Machine-learning estimates, not calculations

crystal	method	remark	interface separation energy [J/m2]
cubic BaSnO₃(110) covered by trigonal Sc₂C(0001)	estimated r2SCAN+rVV10	this method failed a lab check: work of separation	4.42
NaCl-type ThSe(100) covered by NaTl-type LiGa(110)	estimated r2SCAN+rVV10	-	1.16